Surrogate-model predictions

Q: What does ML-r2SCAN+rVV10 give for NbAs<sub>2</sub> (001) deposited on TaAs<sub>2</sub> (20-1)?
A: The work of separation (WoS) is 2.42 J/m².

Task: estimate the ML-r2SCAN+rVV10 result for TiAl(101) on Mg-ended MgB2(0001) (aluminium diboride structure) (remark: this method has passed no lab check, and failed one on pairs that react).
Answer: interfacial cleavage energy 2.39 J/m²

Task: estimate the ML-r2SCAN+rVV10 result for NaF (100) deposited on SrMg<sub>2</sub>As<sub>2</sub> (0001).
Answer: work of separation (WoS) 0.55 J/m²

Task: estimate the ML-r2SCAN+rVV10 result for Ta<sub>3</sub>N<sub>5</sub> (001) deposited on Ag<sub>2</sub>BaS<sub>2</sub> (0001).
Answer: work of separation (WoS) 1.43 J/m²

Q: What does ML-r2SCAN+rVV10 give for PdP<sub>2</sub>O<sub>6</sub> (010) deposited on LaAsTe (101)?
A: The work of separation (WoS) is 1.02 J/m².

Q: What does ML-r2SCAN+rVV10 give for ThOTe (001) deposited on KSmS<sub>2</sub> (0001)?
A: The work of separation (WoS) is 0.2 J/m².

Task: estimate the ML-r2SCAN+rVV10 result for P63/mmc Ti3AlC2(0001) on Fm-3m Cu(110).
Answer: work of separation (WoS) 4.03 J/m²

Task: estimate the ML-r2SCAN+rVV10 result for TaSi<sub>2</sub> (10-10) deposited on TbMg (100).
Answer: work of separation (WoS) 3.23 J/m²

Q: What does ML-r2SCAN+rVV10 give for Fd-3m LuIr2(100) on Pm-3m TiRu(110)?
A: The work of separation (WoS) is 4.4 J/m².

Q: What does ML-r2SCAN+rVV10 give for TaC (100) deposited on CuFeO<sub>2</sub> (01-12) (remark: this method failed a lab check: work of separation)?
A: The work of separation (WoS) is 2.15 J/m².

Q: What does ML-r2SCAN+rVV10 give for R-3 Y6WO12(10-11) on Immm Rb2PtS2(011)?
A: The work of separation (WoS) is 1.04 J/m².

Q: What does ML-r2SCAN+rVV10 give for I-42d AgAlS2(101) on Ibam SiSe2(010)?
A: The work of separation (WoS) is 0.33 J/m².

Task: estimate the ML-r2SCAN+rVV10 result for 4H SiC (10-10) deposited on PbS (100).
Answer: work of separation (WoS) 1.79 J/m²

Q: What does ML-r2SCAN+rVV10 give for Fm-3m Au(110) on P42/mnm CoGa3(100)?
A: The work of separation (WoS) is 2.55 J/m².

Q: What does ML-r2SCAN+rVV10 give for RuO<sub>2</sub> (101) deposited on Ta<sub>4</sub>AlC<sub>3</sub> (0001)?
A: The work of separation (WoS) is 4.91 J/m².

Task: estimate the ML-r2SCAN+rVV10 result for Cu<sub>3</sub>Ge (100) deposited on RbYS<sub>2</sub> (10-14) (remark: this method failed a lab check: work of separation).
Answer: work of separation (WoS) 0.64 J/m²

Q: What does ML-r2SCAN+rVV10 give for Ni (100) deposited on PbI<sub>2</sub> (0001) (remark: this method failed a lab check: work of separation)?
A: The work of separation (WoS) is 0.99 J/m².

Q: What does ML-r2SCAN+rVV10 give for Pm-3m TbMg(100) on P4/mmm MnAl(201)?
A: The work of separation (WoS) is 2.78 J/m².

Task: estimate the ML-r2SCAN+rVV10 result for PbF<sub>4</sub> (001) deposited on SrHfO<sub>3</sub> (101).
Answer: work of separation (WoS) 1.45 J/m²

Task: estimate the ML-r2SCAN+rVV10 result for LaRh<sub>2</sub> (110) deposited on YPt<sub>2</sub> (110).
Answer: work of separation (WoS) 4.08 J/m²

Task: estimate the ML-r2SCAN+rVV10 result for P63/mmc Ru(10-10) on I4/mcm Zr2Si(211).
Answer: work of separation (WoS) 5.16 J/m²

Q: What does ML-r2SCAN+rVV10 give for the ZrO<sub>2</sub> (111) (baddeleyite structure)/Au (111) interface (remark: this method failed a lab check: a work of adhesion's change between two substrates)?
A: The interfacial cleavage energy is 0.68 J/m².

Task: estimate the ML-r2SCAN+rVV10 result for LaSn<sub>3</sub> (110) deposited on hexagonal Co (0001).
Answer: work of separation (WoS) 2.44 J/m²

Q: What does ML-r2SCAN+rVV10 give for HfN (100) deposited on Li<sub>2</sub>Te (111) (remark: this method failed a lab check: work of separation)?
A: The work of separation (WoS) is 0.68 J/m².

Q: What does ML-r2SCAN+rVV10 give for ZnPdF<sub>6</sub> (01-12) deposited on MgF<sub>2</sub> (110)?
A: The work of separation (WoS) is 0.4 J/m².

Q: What does ML-r2SCAN+rVV10 give for Cs<sub>2</sub>PtC<sub>2</sub> (10-10) deposited on NiSi<sub>3</sub>P<sub>4</sub> (101)?
A: The work of separation (WoS) is 0.75 J/m².

Task: estimate the ML-r2SCAN+rVV10 result for ZnO<sub>2</sub>H<sub>2</sub> (010) deposited on GaPO<sub>4</sub> (0001).
Answer: work of separation (WoS) 2.23 J/m²

Task: estimate the ML-r2SCAN+rVV10 result for the Ni<sub>2</sub>Si (100) (Co2Si type)/In (101) interface (remark: this method has passed no lab check, and failed one on pairs that react).
Answer: interfacial cleavage energy 2.13 J/m²

Q: What does ML-r2SCAN+rVV10 give for Pm-3m YMg(100) on Fm-3m HgF2(110) (remark: this method failed a lab check: work of separation)?
A: The work of separation (WoS) is 7.03 J/m².

Task: estimate the ML-r2SCAN+rVV10 result for AgMg(110) on Al-ended Ti2AlC(0001) (211 MAX structure) (remark: this method has passed no lab check, and failed one on pairs that react).
Answer: interfacial cleavage energy 2.15 J/m²

Task: estimate the ML-r2SCAN+rVV10 result for ScAl<sub>3</sub>N<sub>4</sub> (010) [wurtzite (11-20)] deposited on Ba<sub>2</sub>MgWO<sub>6</sub> (111).
Answer: work of separation (WoS) 1.59 J/m²

Q: What does ML-r2SCAN+rVV10 give for Sr<sub>3</sub>Ti<sub>2</sub>O<sub>7</sub> (001) deposited on CaGe<sub>2</sub>O<sub>5</sub> (010)?
A: The work of separation (WoS) is 0.6 J/m².